Calculated results with some random noise added

According to approximate HSE06, vacancy-mediated Y_Ga (V_Ga partner) with charge -3 in wurtzite GaN has a hopping barrier for long-range diffusion (within the (0 0 1) plane) of 1.96 eV. According to approximate HSE06, C on O's site next to Ti on Al's site in α-Al2O3 has a 0/-1 ionization level above the VBM of 3.78 eV. According to approximate r2SCAN, In atom at an interstitial site carrying total charge +1 in HfO2 [P21/c] (monoclinic) has a kinetic barrier to long-range diffusion (within the (1 0 0) plane) of 2.16 eV. According to approximate HSE06, Ca on Al's site next to a vacancy of Al in wurtzite AlN [P63mc] (remark: Ca_Al–v_Al can rearrange into a lower defect) has a thermodynamic -2/-3 level above the valence band of 2.72 eV. At the approximate HSE06 level, C at a site normally held by N paired with an interstitial H atom at nearest-neighbour distance in cubic BN shows a E_B (neutral) of 5.41 eV. According to approximate r²SCAN, diffusion of Co-site vanadium via Co vacancies in CoSi2 (cobalt disilicide) [Fm-3m] (fluorite-type) (remark: The search reached its limit of time before it had tried every likely hop, so a lower path is likelier than usual) has a migration barrier (in all three dimensions) of 2.94 eV. At the approximate HSE06 level, interstitial H beside a missing Al atom in rhombohedral LaAlO3 (remark: the host may rearrange around v_Al–H_i(+1)) shows a binding energy of the complex formed via v_Al(0) + H_i(+1) → v_Al–H_i(+1) of 1.62 eV. According to approximate HSE06, the nearest-neighbour pair of the H interstitial and Ga substituting for As in zinc-blende GaAs has an energy lowering upon pairing, Ga_As(-2) + H_i(+1) → Ga_As–H_i(-1) of 2.12 eV. At the approximate HSE06 level, substitutional Cl on the C site paired with one P atom in place of a host C atom at nearest-neighbour distance in 4H-SiC (remark: at or just beyond a band edge in HSE06) shows a ε(-1/-2) above the valence band maximum of 2.78 eV. According to approximate HSE06, Cl migration by the interstitial mechanism in BeO [P63mc] (wurtzite, charge -1) has a kinetic barrier to long-range diffusion (in all three dimensions) of 1.53 eV. According to approximate HSE06, Ga on In's site next to Ge on In's site in bixbyite In2O3 has an energy released by the reaction Ga_In(0) + Ge_In(+1) → Ga_In–Ge_In(+1) of -0.21 eV. At the approximate HSE06 level, the nearest-neighbour configuration of the O monovacancy and H at an interstitial site in quartz-type GeO2 (remark: v_O–H_i(+3) may not be converged) shows a E(+3/+1) − E_VBM of 2.18 eV.